Machine-learning estimates (not first-principles results):

formula & symmetry & functional & remark & result \\
\hline
MgBe8Zn3O12 & I4/mmm & ML-r2SCAN & - & electron effective mass 0.48 electron masses \\
Dy14 Pb3 Se24 & No. 5 & ML-r2SCAN+rVV10 & without LO-TO splitting & highest zone-center phonon 207 cm⁻¹ \\
Bi7 Sb1 Te5 & No. 15 & ML-r2SCAN & - & plasma frequency 2.11 eV \\
rhombohedral MgPdF$_{6}$(11$\bar{2}$0) on cubic ScPtSb(100) & - & ML-r2SCAN+rVV10 with HSE06 band edges & - & valence offset (film less substrate) -3.80 eV \\
barium(110)/lanthanum oxychloride (001) interface & - & ML-r2SCAN+rVV10 & this method failed a lab check & work of separation 0.41 J/m² \\
amorphous Fe81Si19 oxynitride with 36% N & - & ML-r2SCAN with HSE06's shift & a learned potential made the glass; this method failed a lab check & estimated Tauc gap 3.30 eV \\
In0.1875Ga0.8125As0.8125Sb0.1875/In0.5625Ga0.4375As0.75Sb0.25 on GaAs(001) & - & ML-HSE06 with spin–orbit coupling & this method failed a lab check & electron barrier from the first layer into the second -0.17 eV \\
europium iron arsenide (105) & No. 139 & ML-r2SCAN & - & surface energy 0.82 J/m² \\